Estimates, from a fitted model

# ML-estimated bandgap [eV]; ML-estimated formation energy [eV/atom]; ML-estimated bulk modulus B [GPa]
Li₈GeSe₆ = 2.6 -1.2 33
NaSc0.95Bi0.05Se2O6 (space group Pnma) = 5.1 -1.9 43
Na₂.₈Y₀.₉₁Nb₀.₀₉Cl₆ = 4.8 -2.3 18
MnKH₄Cl₃S₂ = 4.2 -1.0 16
KMn(TeO₃)₂ = 3.1 -1.6 51
TiZn₂H₂O₃ = 2.9 -1.6 54
Cs2Be3Se4 (space group P2/c) = 3.6 -1.1 27
LiCu₃SbSe₄ = 1.1 -0.42 47
NaErS₁.₉Se₀.₁ = 3.7 -2.1 50
LiAl0.66In0.34Te2 = 2.3 -0.79 30
Gd₀.₉₈La₀.₀₀₉₉Sr₀.₀₀₀₁Tm₀.₀₁AlO₃ = 7.1 -3.7 200
EuZnAgSnP₃ = 0.8 -0.55 57
CaFeSbO5 = 2.3 -2.2 130
Ta₀.₀₆Nb₂.₉₄Cl₈ = 1.0 -1.5 29
Ba₅Ni₂(BO₃)₄I₂ = 3.4 -2.6 59
BaInClO₂ = 3.5 -2.4 80
AlGeSe = 1.7 -0.68 35
Mn₂SnOSe₃ = 1.5 -0.9 42
Sr₀.₆₄Fe₀.₀₅Er₀.₀₁₅F₂.₃₆ = 2.8 -3.2 44
NaGd(SeO₃)₂ = 5.0 -2.0 50
Pb₀.₇Sn₀.₃S₀.₈Te₀.₂ = 0.55 -0.47 44
LaFeS₃ = 0.58 -1.6 75
SrAlAgTe₂Se = 1.8 -1.1 39
K0.6Rb1.4SnCl6 = 4.2 -1.7 12
Cd₀.₉₉Bi₀.₀₁O = 2.5 -1.3 150
BaNa₂SiSe₄ = 3.3 -1.4 30
GdSi₃As₃ = 0.72 -0.48 67
InSb₀.₉₃As₀.₀₇ = 0.16 -0.16 48
RbMg2BCl2O3 = 7.2 -2.7 30
CuAuS₄ = 0.9 -0.12 48
Tl2Pd3S4 = 1.3 -0.39 35
Al₀.₁₄In₀.₈₆As₀.₇₅Sb₀.₂₅ = 0.48 -0.27 59